# Properties predicted by machine learning for materials that may not exist (not first-principles results)

When a (0001)-oriented ScGeTe<sub>3</sub> surface (R-3, no. 148) is calculated with ML-r2SCAN, the ionization potential is 5.80 eV.

When the Sr<sub>3</sub>SiO(001) [Pnma]/YScO<sub>3</sub>(100) [Pnma] heterointerface is calculated with ML-r²SCAN+rVV10 with HSE06 band edges, the valence offset (film less substrate) is 4.73 eV.